Estimates for ideal, clean interfaces

compound  method  remark  work of separation W<sub>sep</sub> [J m⁻²]
cubic ZrB<sub>12</sub>(111) deposited on cubic TiW(100) [bcc (100)]  estimated r2SCAN+rVV10  -  5.59
cubic Rh(111) deposited on rhombohedral RhF<sub>3</sub>(01-12)  estimated r2SCAN+rVV10  this method failed a lab check: work of separation  1.53
orthorhombic LaInO<sub>3</sub>(001) deposited on cubic BeS(110)  estimated r2SCAN+rVV10  -  2.11
cubic Mo(100) deposited on monoclinic Co<sub>2</sub>Al<sub>9</sub>(101)  estimated r2SCAN+rVV10  -  4.47
Aem2 Ta3S2(010) on P63/mmc NiAs(10-11)  estimated r2SCAN+rVV10  -  0.91
I41/amd Sn(100) on Im-3m V(110)  estimated r2SCAN+rVV10  -  3.03
interface between Cd(0001) and Ta-ended tungsten carbide-structured TaN(0001)  estimated r2SCAN+rVV10  this method has passed no lab check, and failed one on pairs that react  3.07
cubic TiTc(100) deposited on cubic La(111)  estimated r2SCAN+rVV10  -  3.78